Estimated by a model fitted to DFT

[ML-r2SCAN+rVV10] F-43m ScPtSb (110) grown on P42/mnm ZnF2 (100): work of separation = 1.43 J/m²
[ML-r2SCAN+rVV10] P63/mmc Ti2GaN (0001) grown on Pnma SrCO3 (101) (remark: this method failed a lab check: work of separation): work of separation = 1.17 J/m²
[ML-r2SCAN+rVV10] Fm-3m Rh (100) grown on Im-3m Ir3Ge7 (100): work of separation = 4.18 J/m²
[ML-r2SCAN+rVV10] Y (0001)–zircon-type ScPO4 (100) interface (remark: this method failed a lab check: a work of adhesion's change between two substrates): work of separation = 1.44 J/m²
[ML-r2SCAN+rVV10] C2/m Al2O3 (100) grown on Fm-3m ThO2 (110): work of separation = 1.2 J/m²
[ML-r2SCAN+rVV10] P63/mmc ZrNi3 (10-10) grown on I41/a SrAu2O4 (110) (remark: this method failed a lab check: work of separation): work of separation = 4.46 J/m²
[ML-r2SCAN+rVV10] P63mc MoN (10-10) grown on P63/mmc Tc (0001): work of separation = 4.14 J/m²
[ML-r2SCAN+rVV10] C2/m Ga4GeO8 (20-1) grown on F-43m SiC (110): work of separation = 1.56 J/m²
[ML-r2SCAN+rVV10] Fm-3m Cu (100) grown on I4/mmm VNi3 (112): work of separation = 3.93 J/m²
[ML-r2SCAN+rVV10] Fm-3m YH2 (111) grown on Fd-3m Si (111) (remark: this method failed a lab check: work of separation): work of separation = 2.78 J/m²
[ML-r2SCAN+rVV10] Cmcm HfSi2 (010) grown on Ibam V6Si5 (010): work of separation = 3.81 J/m²
[ML-r2SCAN+rVV10] R-3 Pd20Te7(01-12) on Pm-3m LaMg(100): work of separation = 3.35 J/m²
[ML-r2SCAN+rVV10] Cmcm TaB (001) grown on Fm-3m LiI (100) (remark: this method failed a lab check: work of separation): work of separation = 1.06 J/m²
[ML-r2SCAN+rVV10] K (110)–Ti-terminated 211 MAX-type Ti2GaC (0001) interface (remark: this method has passed no lab check, and failed one on pairs that react): work of separation = 0.89 J/m²
[ML-r2SCAN+rVV10] I4/mmm SrGa4 (112) grown on Pm-3m TiTc (100): work of separation = 3.48 J/m²
[ML-r2SCAN+rVV10] I41/amd YSi2 (001) grown on F-43m SiC (100) (remark: this method failed a lab check: work of separation): work of separation = 3.92 J/m²